Output of a DFT surrogate for real and hypothetical materials (not simulated directly):

Within ML-DFT (r2SCAN), the (511) face of AuAgPd (No. 65) is found to have a γ_surf of 1.2 J/m2.
Within ML-r2SCAN+rVV10, non-crystalline GeTeSe (atomic ratio Ge:Te:Se = 42:47:11) (remark: a learned potential made the glass) is found to have a formation energy of 0.0 eV/atom.
Hf0.63Lu0.37O1.815 glass was studied in ML-DFT (r2SCAN) (remark: a learned potential made the glass), where its εs equals 18.
YLa3O6 (No. 206) was studied in ML-hybrid DFT (HSE06), where its electronic contribution to the dielectric constant equals 3.7.
Within ML-DFT (r2SCAN), the amorphous SiO2/HfO2 interface modified by an oxide layer of 50 at.% Cs and 50 at.% U on a cation basis (remark: a learned potential made the glass; this method failed a lab check; the HfO2 is largely crystalline) is found to have a Vth shift of -0.86 V.
tetragonal CdZnTe2(100) [zincblende (110)] with a cubic K2SiF6(111) overlayer was studied in ML-r2SCAN+rVV10 (remark: this method failed a lab check), where its work per unit area to separate the interface into two free surfaces equals 0.1 J/m2.
K3AuGe4 (Pmmn) was studied in ML-r2SCAN+rVV10, where its modulus of rigidity (G) equals 12 GPa.
Within an ML model of the study of a defect (r2SCAN+rVV10, against HSE06's band edges, with one trapped carrier's self-interaction removed), Mg on In's site in InTeI (P21/c) (remark: further charges may be stable) is found to have a defect formation energy at mid-gap under the most favorable growth conditions of 0.9 eV.
The (11-20) face of RuGa2O5 (No. 166) was studied in ML-DFT (r2SCAN), where its work function Φ equals 5.5 eV.
Within ML-r2SCAN+rVV10 with HSE06 band edges, SiC(110) [F-43m] on an InSe(0001) [P-6m2] substrate is found to have a VBO (film − the substrate) of -0.7 eV.
Within ML-r2SCAN+rVV10, HgCaSrP2 (No. 36) is found to have an electron effective mass m* of 0.21 m_0.
The (1-11) face of NpSrNaBa2O6 (No. 2) (from the bulk band edges) was studied in ML-hybrid DFT (HSE06), where its VBM depth below vacuum equals 4.2 eV.